# Approximate values from a learned model for possibly hypothetical materials

| Formula | Symmetry | System | Theory | Remark | Result |
|---|---|---|---|---|---|
| HfTaNbON4 | Cmc21 | - | ML-r²SCAN | - | mean electron effective mass 0.80 electron masses |
| Ni(111)/rock salt-structured NaCl(001) interface | - | - | ML-r²SCAN+rVV10 with HSE06 band edges | - | electron barrier 2.73 eV |
| Mg2Zn | Pnnm | (010) surface | ML-r²SCAN | - | work function 3.73 eV |
| Ba2AgSb | Fm-3m | Te on Sb's site, in the growth that favours it most | ML-r²SCAN+rVV10 with HSE06 band edges | further charges may be stable | formation energy with Fermi level in mid gap 0.83 eV |